At the ML-r2SCAN level, K3Ca3GaP4 (P63mc) shows a binding energy of the electron polaron of 36 meV.

At the ML-r2SCAN level, Be2SnO4 (Imma, #74) shows a binding energy of the electron polaron of 135 meV.